Surrogate-model predictions

Within ML-estimated DFT-HSE06, Be on Al's site next to La on Al's site in alpha-Al2O3 (R-3c) is found to have a binding energy (positive if they attract) (Be_Al(+1) + La_Al(0) → Be_Al–La_Al(+1)) of 1.33 eV. Within ML-estimated DFT-HSE06, Be on Ga's site next to a vacancy of Zn in InGaZnO4 (P2/m) (an ordered alloy) is found to have a binding energy (positive if they attract) (Be_Ga(-1) + v_Zn(+1) → Be_Ga–v_Zn(0)) of 0.66 eV. Within ML-predicted DFT-HSE06, N on O's site next to Si on O's site in HfO2 (Pca21) is found to have a binding energy (positive if they attract) (N_O(-1) + Si_O(-2) → N_O–Si_O(-3)) of -0.24 eV. A pair made of a lithium interstitial defect and an indium substitutional (Li_i–In_C) in diamond (C) was studied in estimated DFT-HSE06, where its binding energy (positive if they attract) (between neutral defects) equals 5.53 eV. Within estimated DFT-HSE06, a pair made of a single vacancy and a bismuth substitutional (V_Ge–Bi_Ge) in diamond-cubic Ge is found to have a binding energy (positive if they attract) (Bi_Ge(+1) + v_Ge(-1) → Bi_Ge–v_Ge(0)) of 1.33 eV. A pair made of a phosphorus-on-nitrogen substitution and a calcium-on-boron substitution (P_N–Ca_B) in hexagonal BN was studied in surrogate DFT-HSE06, where its binding energy (positive if they attract) (between neutral defects) equals 1.46 eV. Within ML-DFT-HSE06, a pair made of a magnesium-on-zirconium substitution and a cadmium-on-zirconium substitution (Mg_Zr–Cd_Zr) in monoclinic ZrO2 (#14) is found to have a binding energy (positive if they attract) (Cd_Zr(0) + Mg_Zr(0) → Cd_Zr–Mg_Zr(0)) of 0.96 eV. Within ML-estimated DFT-HSE06, a pair made of an iron interstitial defect and an iron interstitial defect (Fe_i–Fe_i) in diamond cubic Si is found to have a binding energy (positive if they attract) (Fermi level at the conduction band's bottom) of 0.35 eV. Within ML-DFT-HSE06, interstitial C next to interstitial Na in 4H-SiC (P63mc) is found to have a binding energy (positive if they attract) (Fermi level at the valence band's top) of -0.74 eV. Within ML-DFT-HSE06, a pair made of a nickel interstitial defect and a vacancy on the oxygen sublattice (Ni_i–V_O) in bixbyite In2O3 (#206) is found to have a binding energy (positive if they attract) (v_O(+2) + Ni_i(+2) → v_O–Ni_i(+4)) of -1.34 eV. Within estimated DFT-HSE06, a pair made of a hydrogen interstitial defect and a carbon interstitial defect (H_i–C_i) in beta-Si3N4 (#176) is found to have a binding energy (positive if they attract) (Fermi level at the valence band's top) of -1.22 eV.